A fitted model's guesses for possibly hypothetical materials (not calculations).

ML-DFT-r2SCAN run on non-crystalline Co–Fe–W–B (30 at.% Co, 15 at.% Fe, 7 at.% W and 48 at.% B) (remark: a learned potential made the glass; the modulus is about 15% above a fully relaxed glass's) finished: elastic modulus (E) = 236 GPa
ML-r2SCAN+rVV10 run on non-crystalline aluminum boron oxide (Al₀.₈₈B₀.₁₂O₁.₅) (remark: a learned potential made the glass) finished: elastic modulus (E) = 153 GPa